Machine-learning estimates for known or invented materials (not simulated directly)

When the PbSnO3–LaSc0.75In0.25O3 heterointerface on Na0.5Ag0.5NbO3(001) is calculated with an ML model of a dielectric-dependent hybrid with spin–orbit coupling (remark: this method failed a lab check), the conduction band offset Ec(LaSc0.75In0.25O3) − Ec(PbSnO3) is 2.88 eV. When NiPdV4O12 (space group C2/c, #15) is calculated with ML-r2SCAN+U (remark: without LO-TO splitting), the maximum zone-center phonon frequency (no LO-TO splitting) is 999 1/cm. We ran an ML model of the study of a defect (r2SCAN, against HSE06's band edges) on Ti on Ta's site in LiTaO3 (space group R3c) (remark: further charges may be stable) and found that its ΔHf of the defect at EF = E_VBM + Eg/2 in its most favorable growth limit is 0.29 eV. We ran ML-r2SCAN+U on a learned potential's paths on F vacancy hopping in CaF2 (space group P42/mnm, #136) (ion charge: -1, path: the easiest) and found that its migration energy is 0.32 eV. We ran ML-r²SCAN on WVSe2 (space group R-3m, #166) and found that its ΔEf is -0.40 eV/atom. We ran ML-r2SCAN+rVV10 with HSE06 band edges on Pt(001) on NaCl(110) (rock salt structure) and found that its n-SBH is 3.14 eV. When crystalline W3TiN4 on amorphous HfSiO4 with 4.5 O/nm² between them is calculated with ML-r²SCAN (remark: a learned potential made the glass; this method failed a lab check), the effective gate work function φm,eff is 5.03 eV. When P6222 CrSi2(10-10) on I-42d CuAlTe2(110) is calculated with ML-r2SCAN+rVV10 (remark: this method failed a lab check), the ideal work of separation is 1.67 J/m². When the BiGaAl2S6 (1 1 -2) surface (space group C2/c, #15) is calculated with ML-r2SCAN+rVV10, the ionisation energy is 6.38 eV. When Ti3Ge(101) [I-4] on a CaNb2O6(010) [Pbcn] substrate, coincidence cell 2 is calculated with ML-r2SCAN+rVV10 (remark: this method failed a lab check), the ideal work of separation is 2.61 J/m². When the (11-1) surface of ZnRhF5 (space group C2/c) (from the bulk band edges) is calculated with ML-r²SCAN, the ionisation energy is 7.44 eV. When glassy tantalum silicon lead scandium oxide (Si/(Ta+Si+Pb+Sc) = 0.28, Pb/(Ta+Si+Pb+Sc) = 0.17, Sc/(Ta+Si+Pb+Sc) = 0.06) is calculated with ML-r2SCAN+rVV10 (remark: a learned potential made the glass), the formation energy E_f is -2.88 eV/atom.